Learned estimates of DFT results (not simulated directly):

We ran ML-r²SCAN on amorphous Al2O3 covered by crystalline Pt3Nb (remark: a learned potential made the glass; this method failed a lab check) and found that its effective work function is 4.97 eV.
We ran ML-r²SCAN on amorphous ZrO2 covered by Mg3Al (remark: a learned potential made the glass; this method failed a lab check) and found that its effective work function is 3.51 eV.
When amorphous Al2O3 covered by TiMo is calculated with ML-r²SCAN (remark: a learned potential made the glass; this method failed a lab check), the effective work function is 3.80 eV.
When amorphous ZrO2 covered by crystalline Ni3Rh is calculated with ML-r²SCAN (remark: a learned potential made the glass; this method failed a lab check), the effective work function is 4.60 eV.